# Properties predicted by machine learning (not simulated directly)

formula; symmetry; system; method; remark; result
amorphous Ni44Si48Cu8; -; -; ML-r2SCAN; a learned potential made the glass; density 6.12 g/cm³
Sn4As2Se; P-3m1; -; ML-r2SCAN+rVV10; -; bulk modulus B 44.4 GPa
MgLa2I2; R-3m; -; ML-r2SCAN+rVV10; -; bulk modulus B 24.0 GPa
Ca2LaGa3HfGe2O14; C2; -; ML-HSE06; -; optical permittivity ε_opt 3.40
Se0.72Sb0.15Si0.13 glass; -; -; ML-r2SCAN+D3; a learned potential made the glass; energy of formation (E_form) -0.20 eV per atom
LiAl2SbO6; R3; -; ML-r2SCAN; -; effective hole mass 4.3 m0
SrGe in contact with diamond (110); -; -; ML-r2SCAN with HSE06 band edges; this method failed a lab check; electron Schottky barrier 3.86 eV
Zn0.5625Mg0.4375S/GaAs0.1875P0.8125 on Zn0.5625Mg0.4375S(001); -; -; ML-HSE06 + spin-orbit coupling; this method failed a lab check; VBM of Zn0.5625Mg0.4375S relative to GaAs0.1875P0.8125 -1.66 eV
Sc2W3Mo; R-3m; (10-11) surface; ML-r2SCAN; -; work function φ 2.96 eV
Gd2ScCaO; P4/mmm; -; ML-r2SCAN; -; shear elastic modulus 37.1 GPa
PTe; P21/c; -; ML-r2SCAN+rVV10; -; me* 0.70 m0
CaGaGe; P63/mmc; (20-21) surface; ML-r2SCAN+rVV10; -; work function φ 3.84 eV
phosphorus (P); Cmce; dilute B substitutional (B_{P}); ML-r2SCAN+rVV10; -; enthalpy of dissolution of the solute from its elemental form 0.88 eV
Si0.56Al0.23Y0.21O1.78 glass; -; -; ML-r2SCAN; a learned potential made the glass; predicted energy gap including band tails 4.67 eV
stack of two Au2S monolayers; -; -; ML-r2SCAN+rVV10; this method failed a lab check; work of separation W_sep 0.357 J m-2
La3RuSi2(101); Pnma; -; ML-r2SCAN; -; work function φ 2.46 eV
Sr4PdCd3; Pmm2; -; ML-r2SCAN; -; predicted energy gap 0.00 eV
junction between GaP0.1875Sb0.8125 and In0.5Ga0.5As0.5Sb0.5 on GaSb(001); -; -; ML-HSE06 + spin-orbit coupling; this method failed a lab check; VBM of GaP0.1875Sb0.8125 relative to In0.5Ga0.5As0.5Sb0.5 0.19 eV
Y2Se5O13; P-1; (010) surface, from the bulk band edges; ML-r2SCAN; -; VBM depth below vacuum 6.85 eV
yttrium(III) telluride (Y2Te3); P-1; -; ML-r2SCAN+rVV10; -; shear elastic modulus 21.9 GPa
SnY11; P6/mmm; -; ML-r2SCAN; -; predicted energy gap 0.00 eV
CoNb3Se8; P-3m1; (0001) surface; ML-r2SCAN+rVV10; -; surface energy 0.19 J m-2
LaPbZr4GeNbO16; P21; -; ML-r2SCAN; -; shear elastic modulus 57 GPa
PdCoO2 in contact with diamond (110); -; -; ML-r2SCAN with HSE06 band edges; this method failed a lab check; electron Schottky barrier 3.40 eV